Estimated by a model fitted to DFT

At the estimated r2SCAN+rVV10 level, the tetragonal InBi (001)/hexagonal Cd (0001) interface shows a W_sep of 0.5 J/m^2.
According to estimated r2SCAN+rVV10, Fm-3m CaO(100) on R-3m RbHoSe2(11-20) has a W_sep of 0.6 J/m^2.
According to estimated r2SCAN+rVV10, Tl(0001) on IrO2(110) (rutile structure) (remark: this method has passed no lab check, and failed one on pairs that react) has a W_sep of 1.7 J/m^2.
According to estimated r2SCAN+rVV10, Pnma Ni2Ge(100) on Pnnm Zr2Se(100) has a W_sep of 2.1 J/m^2.
At the estimated r2SCAN+rVV10 level, Pm-3n V3Sn(110) on Fm-3m Au(110) shows a W_sep of 4.5 J/m^2.
According to estimated r2SCAN+rVV10, Pm-3m YbPd(111) on I41md NbAs(103) has a W_sep of 2.4 J/m^2.
According to estimated r2SCAN+rVV10, Fm-3m NdSb(100) on P4/mbm Hf3Si2(100) has a W_sep of 1.9 J/m^2.
According to estimated r2SCAN+rVV10, P63/mmc Lu(10-10) on F-43m GaAs(100) (remark: this method failed a lab check: work of separation) has a W_sep of 3.2 J/m^2.